Estimates, from a fitted model

# ML-estimated static dielectric constant; ML-estimated high-frequency dielectric constant; ML-estimated Debye θ [K]; ML-estimated atomic volume Ω [Å³]; ML-estimated Young's modulus [GPa]
monoclinic Ta2HfCuO8 [P2/c, no. 13] 24 5.0 403 11.50 190
Ti4InO8 [F-43m] 29 6.1 532 11.67 160
Mn2SeO4 10 3.61 363 13.63 76
AlNdSrO4 17 3.90 531 12.51 220
YSr4B3O10 10 2.97 428 13.62 100
Mg0.96Ca0.04F2 5.5 1.88 604 11.02 120
AgSbMoWO8 24 5.2 269 13.49 71
TeCl 13 7.2 145 31.0 20
orthorhombic ZnFI [Pnma, no. 62] 7.7 3.56 177 24.0 30
PbTi0.39Sn0.61O3 661 6.1 312 13.29 130
Nb3O15Sr5Ta 40 4.31 423 13.32 170
Li3Ta0.94Mg0.06B0.076O4.115 15 3.56 501 9.42 150
Dy4S5O 17 6.1 292 20.7 110
Nb2GeO6 55 6.2 455 12.20 160
Nd0.4Y1.6O3 14 3.68 455 15.20 170
Ba4LaLu2Ta3O16 28 4.22 361 14.86 180
ZnSr2Ge2S7 9 4.72 288 24.1 57
WZnTiO6 30 5.2 470 11.04 190
Bi2FeBrO4 27 6.1 241 16.29 77
LuNdO3 24 4.20 401 14.19 200
Ba4HoAl3O10 14 3.29 383 15.93 120
antimony(V) bromide 6.0 4.46 107 36.6 12
Al0.87Ga0.13PO4 4.8 2.34 481 12.94 68
Ca0.23Eu1.77CoO4 19 5.2 370 12.80 150